Estimates, from a fitted model

compound | ML-estimated highest phonon frequency [meV]
Sr$_2$Fe$_{0.74}$Ni$_{0.26}$TeO$_6$, 94.0
Si4Sm2Ti3, 51.2
Cr2Fe3B2P3O18, 174
Rb2ZnCl, 20.6
Al7 Ge3, 40.1
Se2 Tl1, 29.9
Ba3 Mn1 N8 Si4, 130
Ba1 Bi1 Pt1, 19.4
K$_{0.98}$Ca$_{0.02}$AsMn$_{0.02}$Zn$_{0.01}$S$_{1.98}$, 50.2
Bi2N6, 219
Hf$_{0.8}$Zr$_{0.2}$H$_4$C$_4$O$_{10}$ (space group C2/c), 368
Zr4V3I3O4, 64.6
Br9 K3 Sn2 (space group P6$_3$/m), 25.7
Cs3Cr2AgO8, 116
AlTcS4, 59.5
LiSrY0.73Fe0.27F6, 68.3
Cr2 H4 K2 O10 Sr1, 250
F26 Gd3 Pd1 Sb3, 89.4
SrLu3Sb3PbO15, 95.8
As4 Be1 Sn2 Zn1 (space group I$\bar{4}$), 63.6
SrNi2Te3H2O10, 174
Cd$_2$H$_{11}$C$_6$I$_5$Br$_2$O$_3$, 387
In$_{0.81}$Fe$_{0.19}$Sb, 22.1
Li$_2$Eu$_{0.744}$Gd$_{1.116}$Nb$_3$O$_{10}$, 98.3
F3 K1 Rb1, 44.0
Rb$_{0.8}$Cs$_{0.2}$O$_2$, 145
Cr3 Fe2 O12 Rb2, 117
Y8Pd3O19, 83.6
Hg0.81Cd0.19S, 39.4
Li1 S2 Tl1, 51.0
B2 Ge1 O8 Tm2, 145
Cl3 S1 V1, 69.5